Machine-learning estimates, not calculations

ML-estimated r²SCAN+rVV10 gives Al(111) in contact with TiSi(110) (FeB type) (remark: this method has passed no lab check, and failed one on pairs that react) a W_sep of 2.1 J m⁻². ML-estimated r²SCAN+rVV10 predicts that I4/mcm Mo2B(001) on Pm-3m ErMg(110) has a W_sep of 3.5 J m⁻². ML-estimated r²SCAN+rVV10 gives Pm-3n Nb3Ge(110) on Pca21 ZrO2(110) (remark: this method failed a lab check: work of separation) a W_sep of 2.5 J m⁻². ML-estimated r²SCAN+rVV10 gives Ir(111) in contact with Hf-ended SrHfO3(101) (orthorhombic perovskite type) (remark: this method failed a lab check: a work of adhesion's change between two substrates) a W_sep of 1.6 J m⁻².